Values estimated by a neural network for possibly hypothetical materials (not calculations)

When Li₇O₃ (lithium oxide) (P4̄m2) is calculated with ML-PBEsol, the bulk modulus B is 60 GPa.

We ran ML-r²SCAN on HfVS₃ (hafnium vanadium sulfide) (C2/m) and found that its bulk modulus B is 64 GPa.